1. C in Ni at 550 K: ML-r2SCAN ΔG_seg at grain boundaries -0.82 eV
2. Sc in hcp Co at 600 K: ML-r2SCAN ΔG_seg at grain boundaries -0.70 eV